Compound & Symmetry & Functional & Predicted band gap [eV] \\
\hline
Ti$_{3}$Fe$_{3}$O$_{7}$ & Pmn2$_{1}$, No. 31 & ML-HSE06 & 0.95 \\